# Approximate values from a learned model (not first-principles results)

## Cr1 Mo1 Nb2 (P4/mmm)
ML-DFT-r2SCAN results
compression modulus: 178 GPa

## YTi2Cu (P4mm)
ML-DFT-r2SCAN results
compression modulus: 86 GPa